Estimates for ideal, clean interfaces

* Pm-3m ScRh3(111) on Fm-3m Rb2Se(111): surrogate r²SCAN+rVV10 (remark: this method failed a lab check: work of separation) work of separation 0.86 J/m^2
* Bi₂GeO₅(100) (Cmc2₁) deposited on ZnS(111)B (F4̄3m): surrogate r²SCAN+rVV10 work of separation 0.88 J/m^2
* Pm-3m MgPd(100) on I41/amd Zr9S2(001): surrogate r²SCAN+rVV10 work of separation 3.92 J/m^2
* In(001) (I4/mmm) deposited on ThP(100) (Fm3̄m): surrogate r²SCAN+rVV10 work of separation 1.11 J/m^2
* Na(110) on top of Mg-terminated aluminium diboride-type MgB₂(0001): surrogate r²SCAN+rVV10 (remark: this method has passed no lab check, and failed one on pairs that react) work of separation 0.8 J/m^2
* Pmc21 AlGaN2(100) [wurtzite (11-20)] on P-1 HfZrO4(001) [baddeleyite (001)]: surrogate r²SCAN+rVV10 work of separation 3.55 J/m^2
* MoB(001) (I4₁/amd) deposited on NdPt₂(110) (Fd3̄m): surrogate r²SCAN+rVV10 work of separation 3.29 J/m^2
* P-62m Pd2Si(10-10) on R-3 SbI3(10-11): surrogate r²SCAN+rVV10 (remark: this method failed a lab check: work of separation) work of separation 1.12 J/m^2